ML estimates for possibly hypothetical materials:

ML-r2SCAN run on Ag2Al2Mn2NiPd (space group #63) finished: estimated band gap = 0.00 eV
ML-HSE06 run on Au2CaF8 (space group #124) finished: electronic permittivity = 2.41
ML-r2SCAN run on BiCa2Mn2Ni2Sc (space group #166) finished: formation energy = -0.29 eV/atom
ML-r2SCAN run on PrMn2Si2 (space group I4/mmm) finished: plasma frequency = 2.24 eV